# Machine-learning estimates for real and hypothetical materials

crystal	space group	method	polaron binding energy for electrons [meV]
trilithium antimonide (Li3Sb)	P63/mmc, #194	ML-DFT-r2SCAN	23
scheelite thulium orthovanadate	-	ML-DFT-r2SCAN	271
Ag2MgO2	Ibam, #72	ML-DFT-r2SCAN	47
Ca5ZnN4	Pmmn, #59	ML-DFT-r2SCAN	61
KNaCaGeO4	P1	ML-DFT-r2SCAN	147
VCu3PO8	R3, #146	ML-DFT-r2SCAN	208
MgCdSi2Sb4	Pna21, #33	ML-DFT-r2SCAN	3
Tl3SbS4	I-42m, #121	ML-DFT-r2SCAN	38
potassium lutetium sulfide (KLuS2)	R-3m, #166	ML-r2SCAN+rVV10 and r2SCAN	69
BiIn2S4	P4/nnc, #126	ML-r2SCAN+rVV10 and r2SCAN	37
ScIn(AsO4)2	I-4m2, #119	ML-DFT-r2SCAN	116
Cu2ZnSiTe2In2	R3, #146	ML-DFT-r2SCAN	6